# Learned estimates of DFT results for known or invented materials (not simulated directly)

## cadmium beryllium telluride (CdBeTe2) in I-42d
ML-r2SCAN meta-GGA results
highest Γ-point LO phonon wavenumber: 457 cm⁻¹

## VWO2 in C2/m
ML-r²SCAN+U results
Poisson's ratio σ: 0.320

## calcium bismuth palladium oxide (CaBi2PdO6) in R3, Sc_Ca, in the growth regime where the defect forms most readily
ML-r²SCAN with HSE06 band edges results
remark: further charges may be stable
defect formation energy of the +1 charge state for EF at the valence band edge: -1.03 eV

## Ti3Ta5 in P-4m2
ML-r2SCAN meta-GGA results
CIELAB lightness L*: 75.1